Task: estimate the ML-r2SCAN with HSE06 band edges result for the YIr2/β-Ga2O3 (010) metal-semiconductor junction (remark: this method failed a lab check).
Answer: Φ_Bn 0.5 eV

Q: What does ML-r2SCAN give for the interchange of one Rh atom and one Ta atom in Nb8 Rh1 Ta2 (C2/m, monoclinic) (charge: 0)?
A: The energy cost of swapping two nearby atoms is 0.0 eV.

Task: estimate the ML-r2SCAN result for Nb1 Se1 Tc1 (100) (F-43m, cubic).
Answer: vacuum work function 3.7 eV

Task: estimate the ML-r2SCAN on a learned potential's paths result for Au migration by the interstitial mechanism in Y4Fe6Si3Ge2Au9 (Fd-3m) (path: the easiest).
Answer: activation energy for migration 0.4 eV

Q: What does ML-r2SCAN give for Bi2 Mn1 (110) (Pa-3, cubic)?
A: The surface energy σ is 0.5 J m⁻².

Task: estimate the ML-r2SCAN result for Ge1 Sc1 Zr1 (I4/mmm, tetragonal).
Answer: shear modulus G 52 GPa

Q: What does ML-r2SCAN, quasi-harmonic to first order give for Ag6 Cu2 Si2 W3 (Pmma, orthorhombic)?
A: The α_V/3 at 300 K (r2SCAN) is 13 ppm/K.

Task: estimate the ML-r2SCAN result for Au2PbP2 (Cmcm).
Answer: ħω_p 5.2 eV

Q: What does ML-r2SCAN give for Fe4 Pd1 Se5 (001) (P42/mmc, tetragonal)?
A: The surface energy σ is 0.1 J m⁻².

Task: estimate the ML-r2SCAN result for Ag3 Ir1 Ni1 Y3 (I4/mmm, tetragonal).
Answer: bulk resistivity at room temperature 17 μΩ·cm

Q: What does ML-r2SCAN+U give for Al2 Ca12 Ni3 O28 P4 (P2221, orthorhombic)?
A: The shear modulus G is 64 GPa.

Q: What does ML-r2SCAN+rVV10 give for amorphous Si70Al23Ni7 oxynitride with 37% N (remark: a learned potential made the glass)?
A: The Young's modulus E is 145 GPa.